Wherever a method is named below, the value is a machine-learned estimate of what it would give, not a calculation or measurement. Some random noise has been added.

The value we adopt for the estimated r2SCAN+rVV10 relaxed separation work (lower of the values for leaving the impurity on the film or on the substrate) of the Fe(110)-on-Al-ended γ-LiAlO2-type LiAlO2(101) interface carrying 1.2e15 atoms/cm² of Mn (remark: this method failed a lab check: a work of adhesion's change between two substrates) is 1.7 J/m².
[estimated r2SCAN+rVV10] The relaxed film-substrate work of separation for the interface between Pb(111) and La2SiO5(100) (X1 oxyorthosilicate structure) containing C at an areal density of 12.4 nm^-2 (remark: this method failed a lab check: a work of adhesion's change between two substrates) is 0.37 J/m².
Based on estimated r2SCAN, the minimum segregation energy (interface minus semiconductor interior, at the most favourable site) for a substitutional Te atom at the boundary between Si(110) and a film of NbGe2 (remark: an idealized interface) is estimated at about -2.5 eV.
Modelling a defect pair in Si with Sn substituting for Si next to substitutional Mo on the Si site with estimated HSE06, one finds that the neutral-state binding energy is 0.06 eV.
The incremental interstitial binding energy for an interstitial Nb atom held at a dopant-vacancy complex of composition GeV in silicon (remark: all defects neutral), according to estimated HSE06, is about 2.9 eV.
This section concerns Br at a site normally held by O adjacent to the Mo_Al substitutional defect in α-Al2O3, whose neutral-pair binding energy (positive when the pair is more stable than its separate neutral parts) in estimated HSE06 is 0.8 eV.
For a dopant-vacancy complex of composition P2AlV in Ge, the total neutral-cluster binding energy at the estimated HSE06 level of theory is 3.00 eV.
